Rough figures, taken from calculations and perturbed at random

- wurtzite GaN (space group P63mc), nearest-neighbor pair of substitutional Cd on the Ga sublattice and substitutional B on the Ga sublattice: approximate HSE06 charge-conserving binding energy for B_Ga(0) + Cd_Ga(0) → B_Ga–Cd_Ga(0) 0.26 eV
- bixbyite Y2O3, Si_Y substitution paired with a vacant O site: approximate HSE06 (remark: some electrons of Si_Y(-2) may be the host's own) binding energy (attraction positive) for Si_Y(-2) + v_O(-1) → Si_Y–v_O(-3) 1.79 eV
- 3C-SiC, one Al atom in place of a host Si atom paired with a vacancy on the Si sublattice at nearest-neighbour distance: approximate HSE06 (remark: Al_Si–v_Si(-1) can rearrange into a lower defect; Al_Si–v_Si can rearrange into a lower defect; v_Si can rearrange into a lower defect) reaction energy gain for Al_Si(-1) + v_Si(0) → Al_Si–v_Si(-1) -0.1 eV
- monoclinic HfO2, Si on Hf's site next to W on Hf's site: approximate HSE06 energy of the 0/-1 transition above the valence band top 4.76 eV
- c-BN, Si-on-B substitution as a nearest neighbour of Si at a site normally held by B: approximate HSE06 +1/0 thermodynamic level (from VBM) 4.38 eV
- sinoite (Si2N2O), complex of N at an O site and a H_i interstitial: approximate HSE06 binding energy (positive if they attract) (N_O(-1) + H_i(-1) → N_O–H_i(-2)) -0.64 eV
- θ-Al2O3, F on O's site next to Ga on Al's site: approximate HSE06 thermodynamic +1/-1 level above the valence band 5.31 eV
- beta-Ga2O3, nearest-neighbour configuration of the H interstitial and an interstitial O atom: approximate HSE06 binding energy when E_F lies at the host's own trapped hole's level -0.4 eV